Estimates, from a fitted model

For each compound: ML-estimated volume per atom [Å³]; ML-estimated bulk modulus B [GPa]; ML-estimated Debye temperature θ_D [K]; ML-estimated thermal conductivity κ [W/(cm K)]; ML-estimated heat of formation [eV/atom]
CdIS₃F·2H₂O | 17.01 14.9 190 0.0074 -0.78
Ho1 Na1 O8 Te2 (space group Pna2₁) | 12.66 105 380 0.026 -1.92
TiH₆C₃F₃ | 9.78 12.5 300 0.021 -0.96
Ga1 Ni1 O4 Sc1 | 10.83 184 560 0.061 -2.57
Ag2 F6 H6 Hf2 O7 Si4 | 13.71 33.2 250 0.014 -2.20
MgH₇C₂AsO₈ | 9.88 29.5 380 0.015 -1.25
Ga1 K1 Te2 | 32.2 19.9 160 0.013 -0.82
H3 O3 Yb1 | 8.82 71 420 0.035 -2.07
F6 Mg3 Nb1 | 12.15 83 500 0.036 -3.25
As1 F6 H3 O1 | 11.32 13.7 240 0.012 -1.83
Ca2CuP2 | 20.5 65 390 0.030 -1.02
Cd1 Cl6 Tl4 | 28.9 20.6 130 0.0036 -1.13
Ga3 Gd2 | 22.3 72 280 0.09 -0.70
As1 F1 H4 N1 O4 Sb1 | 11.45 24.3 280 0.009 -1.09